# Values estimated by a neural network for materials that may not exist (not calculations)

Y3SbO7 in P2_1/c, #14 by ML-r2SCAN, quasi-harmonic to first order -> mean linear thermal expansion coefficient at 300 K from r2SCAN 6.4 10⁻⁶/K
GeBeP in F-43m, #216 by ML-r2SCAN -> bulk modulus 82 GPa
LuGdBa3S6 in R-3c, #167 by ML-HSE06+D3 -> predicted band gap E_g 3.31 eV
Fe(110) on top of In2O3(110) (bixbyite structure) by ML-r2SCAN+rVV10 with HSE06 band edges -> Schottky barrier to the conduction band -0.45 eV